Approximate values from a learned model for known or invented materials (not first-principles results):

With ML-HSE06 + spin-orbit coupling, we obtain for the interface of InP$_{0.5}$As$_{0.5}$ with Ga$_{0.6875}$In$_{0.3125}$As, (001) orientation, at the in-plane lattice constant of InP (remark: this method failed a lab check) a valence band offset of InAs$_{0.5}$P$_{0.5}$ with respect to In$_{0.3125}$Ga$_{0.6875}$As of -0.20 eV.
Calculations on amorphous HfTiAlO$_x$ (Hf:Ti:Al = 38:37:25) with ML-r2SCAN+rVV10 (remark: a learned potential made the glass) yield a formation energy E$_f$ of -3.45 eV/atom.